# Values estimated by a neural network for possibly hypothetical materials (not simulated directly)

Calculations on GdBP2O8 (space group I41/amd) with ML-r2SCAN yield an average electron effective mass of 42 m0.

With ML-r2SCAN, we obtain for CsNa3WO5 (space group C2/m) an average electron effective mass of 5.2 m0.

With ML-r2SCAN+rVV10, we obtain for Ge8H8Br2P2OSTe (space group P-1) an average electron effective mass of 1.01 m0.

Calculations on InGa4Sb3S8 (space group Pmma) with ML-r2SCAN+rVV10 yield an average electron effective mass of 0.39 m0.

Calculations on Cs4ThMo4O16 (space group I41/a) with ML-r2SCAN yield an average electron effective mass of 5.2 m0.

With ML-r2SCAN, we obtain for InTa3(PO4)6 (space group R3) an average electron effective mass of 6.6 m0.

Calculations on Ca3Hf2SnN6 (space group C2/m) with ML-r2SCAN yield an average electron effective mass of 0.43 m0.

With ML-r2SCAN+U+rVV10, we obtain for KAg2RhCl6 (space group R3) an average electron effective mass of 3.1 m0.

With ML-r2SCAN, we obtain for LaVO4 (space group Fddd) an average electron effective mass of 1.53 m0.

Calculations on Mg2Bi3AsO6F6 (space group Cmc21) with ML-r2SCAN yield an average electron effective mass of 0.73 m0.

With ML-r2SCAN, we obtain for CaZn3Si2Ge3O14 (space group Pm) an average electron effective mass of 0.43 m0.

Calculations on Ba3Sr2(BO3)3Br (space group C2221) with ML-r2SCAN yield an average electron effective mass of 0.58 m0.

Calculations on ordered Bi2Te2.5Se0.5 (space group Cm) with ML-r2SCAN yield an average electron effective mass of 0.201 m0.

Calculations on C2H5N4O3PZn (space group C2/c) with ML-r2SCAN+rVV10 yield an average electron effective mass of 6.3 m0.

Calculations on SnV3O8 (space group Cm) with ML-r2SCAN+U yield an average electron effective mass of 5.4 m0.

With ML-r2SCAN, we obtain for RbRa2BiO6 (space group I4/m) an average electron effective mass of 0.69 m0.

Calculations on RbAlBr4 (space group Pnma) with ML-r2SCAN+rVV10 yield an average electron effective mass of 0.38 m0.

With ML-r2SCAN, we obtain for Sr3Li8Be21B8O40 (space group P21/c) an average electron effective mass of 0.67 m0.

Calculations on AlNb3O9 (space group C2/c) with ML-HSE06 with spin-orbit coupling where it matters, over all directions yield an average electron effective mass of 2.16 m0.

With ML-r2SCAN, we obtain for NaTl3(SeO4)2 (space group P-3m1) an average electron effective mass of 0.66 m0.

With ML-r2SCAN+rVV10, we obtain for ThFe4P12 (space group Im-3) an average electron effective mass of 2.09 m0.

With ML-r2SCAN, we obtain for Li6MgBr2Cl6 (space group Fm-3m) an average electron effective mass of 0.43 m0.

Calculations on Tl2MnZn2Se6 (space group Pbcn) with ML-r2SCAN yield an average electron effective mass of 0.46 m0.

Calculations on La5O7Br (space group Cmce) with ML-r2SCAN+rVV10 yield an average electron effective mass of 1.15 m0.

With ML-r2SCAN+rVV10, we obtain for Np(HPO3)2 (space group C2/m) an average electron effective mass of 12.1 m0.

Calculations on Tl2Pd(CO3)2 (space group R-3m) with ML-r2SCAN+rVV10 yield an average electron effective mass of 1.42 m0.

Calculations on CsAgMgSe2 (space group Cmme) with ML-r2SCAN+rVV10 yield an average electron effective mass of 0.38 m0.

With ML-r2SCAN+rVV10, we obtain for Ra2Sr4Cd3Po6 (space group Pc) an average electron effective mass of 0.246 m0.

Calculations on Na3CeTb2O6 (space group C2/m) with ML-r2SCAN+U yield an average electron effective mass of 1.01 m0.

Calculations on BaSm2NiO5 (space group Immm) with ML-r2SCAN+U yield an average electron effective mass of 0.78 m0.

With ML-r2SCAN, we obtain for Ca4PbS5 (space group I4/mmm) an average electron effective mass of 0.259 m0.

Calculations on Cu3HfTa3O11 (space group R-3c) with ML-r2SCAN+U yield an average electron effective mass of 0.87 m0.